## InCd2AgSe4 (001) surface (I-42m)
ML-r2SCAN+rVV10 results
predicted electronic band gap of the surface: 0.66 eV

## Fe4OCl6 (P63mc), (11-20) surface
ML-r2SCAN+rVV10 results
predicted electronic band gap of the surface: 2.05 eV